Rough figures, taken from calculations and perturbed at random.

Entry for a B–B defect pair (B_Si–B_Si) in diamond cubic Si: approximate r2SCAN complex binding energy for B_Si⁻ + B_Si⁻ → (B_Si–B_Si)²⁻ (isolated defects minus complex) = about -0.81 eV.
Here the (+/−) charge transition level below the CBM for a Na–Ge defect pair (Naᵢ–Ge_Si) in α-quartz O₂Si (P3₂21, #154) (remark: the host may rearrange around Ge_Si–Na_i(-1)) is given by approximate HSE06 as about 1.7 eV.
For substitutional P on Ge or Si sites at the Si₀.₅Ge₀.₅/Si(001) interface (impurity sheet density 1.69×10¹⁴ cm⁻²) (remark: the alloy is an ordered stand-in), approximate r2SCAN gives the E_rel (Ge site, Si₀.₅Ge₀.₅ interior, main interface site = 0) as about 0.13 eV.
Approximate r2SCAN predicts the energy of the lowest-lying structure found with net charge -2 and pair distance 3.66 Å, referenced to the closest pair for a N–N defect pair (N_O–N_O) in monoclinic O₂Zr to be -0.01 eV.
Within approximate r2SCAN, the energy of the lowest-lying structure found with net charge +2 and pair distance 5.68 Å, referenced to the closest pair for a Sb–Sb defect pair (Sb_Ge–Sb_Ge) in diamond-cubic Ge comes to about -0.47 eV.
In the case of ZrIr₃/Ga₂AsP(001) (remark: this method failed its lab check), the electron injection barrier from approximate r2SCAN with HSE06 band edges is 0.41 eV.
The short answer is that the approximate PBE0 complex binding energy for Y_Al⁰ + Hᵢ⁻ → (Y_Al–Hᵢ)⁻ (isolated defects minus complex) for Y on Al's site next to interstitial H in alpha-Al2O3 (R-3c) is 0.62 eV.
The approximate r2SCAN value of the migration barrier along [0 1 0] for Au migration by the interstitial mechanism in Al2O3 (C2/m, θ-phase, charge -1) (remark: In r2SCAN a form with the displaced host atom further from the guest, or the host further rearranged, lies up to 0.5 eV below the lowest compact form) is about 0.9 eV.
The approximate HSE06 data give the (2+/+) charge transition level below the CBM for a N–Sb defect pair (Nᵢ–Sb_Si) in Si-I as 0.9 eV.
With approximate r2SCAN, the upper limit of the migration energy for three-dimensional diffusion for diffusion of interstitial Ca in β-Ga₂O₃ (2+ charge state) is 2.43 eV.
